Al₁₄In₃Fe₄Sn₂O₃ (#51) / ML-r2SCAN / interband ε2 (0.75 eV): 31
ZrMnSbP (#187) / ML-r2SCAN / interband ε2 (0.75 eV): 39
YCuAu (#12) / ML-r2SCAN / interband ε2 (0.75 eV): 44
Cu₂AgAu₂ (#127) / ML-r2SCAN / interband ε2 (0.75 eV): 48
LaAg₃In (#63) / ML-r2SCAN / interband ε2 (0.75 eV): 56
Cr3Ge11Ir3 (Cmcm) / ML-r2SCAN / interband ε2 (0.75 eV): 21
Hf₃Ba₂Mg (#156) / ML-r2SCAN / interband ε2 (0.75 eV): 36
YRhCoGe2 (I-4m2) / ML-r2SCAN / interband ε2 (0.75 eV): 40